Surrogate-model predictions

## TiNiSn(100) grown on BaCu2O2(001)
surrogate r2SCAN+rVV10 results
W_sep: 2.1 J/m²

## TaC(100) grown on Ga(001)
surrogate r2SCAN+rVV10 results
W_sep: 1.41 J/m²

## CoSn(10-10) grown on Ta2C(0001)
surrogate r2SCAN+rVV10 results
W_sep: 4.53 J/m²

## P213 RhSi(100) on Fm-3m TaC(100)
surrogate r2SCAN+rVV10 results
W_sep: 2.78 J/m²

## InP(111)B grown on Mg2Sn(111)
surrogate r2SCAN+rVV10 results
W_sep: 1.34 J/m²

## Mg2Ge(110) grown on Ag2MoO4(110)
surrogate r2SCAN+rVV10 results
W_sep: 1.99 J/m²

## TaO2(100) grown on TiSi(210)
surrogate r2SCAN+rVV10 results
W_sep: 1.44 J/m²

## Fe(110) grown on Cu2HgSiS4(010)
surrogate r2SCAN+rVV10 results
remark: this method failed a lab check: work of separation
W_sep: 1.97 J/m²

## TaTe4(100) grown on Ti(10-10)
surrogate r2SCAN+rVV10 results
W_sep: 2.51 J/m²

## BaMg2Sb2(0001) grown on Sr2Ge(010)
surrogate r2SCAN+rVV10 results
W_sep: 1.09 J/m²

## Ti2AlC(0001) grown on Mg(10-11)
surrogate r2SCAN+rVV10 results
W_sep: 2.62 J/m²

## Ir(100) grown on ErSb(100)
surrogate r2SCAN+rVV10 results
W_sep: 3.35 J/m²

## Sn-terminated CaSnO3(010)–Pb(001) interface
surrogate r2SCAN+rVV10 results
remark: this method failed a lab check: a work of adhesion's change between two substrates
W_sep: 0.83 J/m²

## Ta2C(01-11) grown on Ti2N(210)
surrogate r2SCAN+rVV10 results
W_sep: 5.14 J/m²

## Sn(110) grown on BaNiF6(11-20)
surrogate r2SCAN+rVV10 results
remark: this method failed a lab check: work of separation
W_sep: 1.57 J/m²

## Ni2Si(001) grown on MoP(10-11)
surrogate r2SCAN+rVV10 results
W_sep: 3.56 J/m²

## KCl(001)–Pd(001) interface
surrogate r2SCAN+rVV10 results
remark: this method failed a lab check: a work of adhesion's change between two substrates
W_sep: 0.56 J/m²

## TiH2(101) grown on HfIr3(110)
surrogate r2SCAN+rVV10 results
W_sep: 4.33 J/m²

## ThS2(100) grown on SmSF(001)
surrogate r2SCAN+rVV10 results
W_sep: 0.77 J/m²

## VRh3(100) grown on K2Se3(010)
surrogate r2SCAN+rVV10 results
remark: this method failed a lab check: work of separation
W_sep: 2.93 J/m²

## Pmmn TaNi3(010) on Cmcm Pd3S(001)
surrogate r2SCAN+rVV10 results
W_sep: 4.43 J/m²

## R-3m Bi(01-12) on Fd-3m Bi2Ru2O7(100)
surrogate r2SCAN+rVV10 results
W_sep: 1.09 J/m²

## LaMg2(111) grown on Mg2Si(110)
surrogate r2SCAN+rVV10 results
remark: this method failed a lab check: work of separation
W_sep: 1.64 J/m²

## Ta3N5(110)–La(111) interface
surrogate r2SCAN+rVV10 results
remark: this method failed its lab check
W_sep: 2.22 J/m²